* HgMgSe (Hg fraction 0.3125)/ZnTe heterojunction, strained to InAs₀.₉₃₇₅P₀.₀₆₂₅ (001): ML-HSE06 with spin–orbit coupling (remark: this method failed a lab check) valence-band edge of the first layer above that of the second layer -1.0 eV
* AlGaN (Al fraction 0.625)/In₀.₁₈₇₅Al₀.₁₂₅Ga₀.₆₈₇₅N heterojunction, strained to GaN (0001): ML-HSE06 with spin–orbit coupling (remark: this method failed a lab check) valence-band edge of the first layer above that of the second layer -0.5 eV